Estimated by a model fitted to DFT

crystal, symmetry, system, theory, result
w-AlN, -, silver at the aluminum position adjacent to tantalum at the aluminum position, surrogate HSE06, complex binding energy for (Ag_{Al}-Ta_{Al})′ from Ag_{Al}′′ + Ta_{Al}• (energy released on pairing) 1.31 eV
bixbyite In₂O₃, -, calcium at the indium position adjacent to the oxygen vacancy, estimated HSE06, complex binding energy for (Ca_{In}-V_{O})•• from Ca_{In}× + V_{O}•• (energy released on pairing) 0.47 eV
4H-SiC, P63mc, interstitial C next to interstitial Cl, surrogate HSE06, complex binding energy for (Cᵢ-Clᵢ)• from Cᵢ× + Clᵢ• (energy released on pairing) 1.96 eV
ordered Hf₀.₅Zr₀.₅O₂, Pc, "manganese at the zirconium position adjacent to scandium at the hafnium position, chemically ordered alloy", ML-HSE06, complex binding energy for (Mn_{Zr}-Sc_{Hf})• from Mn_{Zr}• + Sc_{Hf}× (energy released on pairing) 0.46 eV
zinc-blende Si₀.₅Ge₀.₅, F4̄3m, "hydrogen interstitial adjacent to the sodium interstitial, chemically ordered alloy", ML-estimated HSE06, complex binding energy for neutral defects (energy released on pairing) 1.63 eV
wurtzite GaN, P6₃mc, lanthanum at the gallium position adjacent to scandium at the gallium position, ML-HSE06, complex binding energy for EF = Ev + Eg/2 (energy released on pairing) 0.03 eV
InGaZnO4, P2/m, "Hf on In's site next to Zr on In's site, an ordered alloy", ML-predicted HSE06, complex binding energy for neutral defects (energy released on pairing) -0.06 eV
zinc-blende GaSb, F4̄3m, niobium at the gallium position adjacent to the nitrogen interstitial, ML-predicted HSE06, complex binding energy for (Nb_{Ga}-Nᵢ)• from Nb_{Ga}× + Nᵢ• (energy released on pairing) 0.29 eV
β-Ga2O3, C2/m, C on Ga's site next to Hf on Ga's site, surrogate HSE06, complex binding energy for neutral defects (energy released on pairing) 0.39 eV
monoclinic HfO2, P21/c, W on Hf's site next to interstitial Na, surrogate HSE06, complex binding energy for neutral defects (energy released on pairing) 1.14 eV
quartz-type GeO₂, -, antisite oxygen on the germanium sublattice adjacent to the carbon interstitial, ML-HSE06, complex binding energy for EF = Ev + Eg/2 (energy released on pairing) 4.2 eV
zinc-blende GaAs, -, silver at the gallium position adjacent to tungsten at the gallium position, ML-estimated HSE06, complex binding energy for neutral defects (energy released on pairing) 1.72 eV
anatase (TiO₂), -, rhenium at the titanium position adjacent to yttrium at the titanium position, ML-estimated HSE06, complex binding energy for (Re_{Ti}-Y_{Ti})• from Re_{Ti}•• + Y_{Ti}′ (energy released on pairing) 0.2 eV
hexagonal BN, -, chlorine at the nitrogen position adjacent to magnesium at the boron position, estimated HSE06, complex binding energy for neutral defects (energy released on pairing) 4.58 eV
monoclinic ZrO2, P21/c, Sn on Zr's site next to Sr on Zr's site, ML-HSE06, complex binding energy for (Sn_{Zr}-Sr_{Zr})′′′′ from Sn_{Zr}′′ + Sr_{Zr}′′ (energy released on pairing) -0.51 eV
diamond cubic Si, Fd3̄m, vanadium interstitial adjacent to the vanadium interstitial, ML-HSE06, complex binding energy for (vanadiumᵢ-vanadiumᵢ)•• from vanadiumᵢ• + vanadiumᵢ• (energy released on pairing) 0.7 eV
HfSiO4, I41/amd, Mg on Si's site next to Y on Si's site, ML-estimated HSE06, complex binding energy for (Mg_{Si}-Y_{Si})× from Mg_{Si}× + Y_{Si}× (energy released on pairing) 1.07 eV
2H-WS₂, -, carbon at the tungsten position adjacent to molybdenum at the tungsten position, ML-estimated HSE06, "complex binding energy for n-type limit, EF = Ec (energy released on pairing) -0.07 eV"
B1 MgO, -, nitrogen at the oxygen position adjacent to the manganese interstitial, ML-HSE06, complex binding energy for neutral defects (energy released on pairing) 3.43 eV
CuAu-I ordered In₀.₅Ga₀.₅As, P4̄m2, "boron at the gallium position adjacent to zinc at the indium position, chemically ordered alloy", estimated HSE06, complex binding energy for (B_{Ga}-Zn_{In})′ from B_{Ga}× + Zn_{In}′ (energy released on pairing) -0.06 eV
ZrSiO4, I41/amd, Hf on Si's site next to Nb on Si's site, estimated HSE06, complex binding energy for (Hf_{Si}-Nb_{Si})× from Hf_{Si}× + Nb_{Si}× (energy released on pairing) 0.17 eV
C, Fd3̄m, bromine on a lattice site adjacent to the sodium interstitial, ML-estimated HSE06, complex binding energy for neutral defects (energy released on pairing) 3.52 eV
2H-WSe2, P63/mmc, N on Se's site next to Zn on W's site, estimated HSE06, complex binding energy for (N_{Se}-Zn_{W})′′′ from N_{Se}′ + Zn_{W}′′ (energy released on pairing) -0.74 eV
beta-Si₃N₄, -, scandium at the silicon position adjacent to tellurium at the nitrogen position, estimated HSE06, complex binding energy for neutral defects (energy released on pairing) 5.36 eV
zinc-blende CdTe, F4̄3m, bromine at the tellurium position adjacent to the nickel interstitial, surrogate HSE06, complex binding energy for neutral defects (energy released on pairing) 0.18 eV
wurtzite ZnO, P63mc, Al on Zn's site next to C on O's site, estimated HSE06, complex binding energy for (Al_{Zn}-C_{O})× from Al_{Zn}• + C_{O}′ (energy released on pairing) 0.72 eV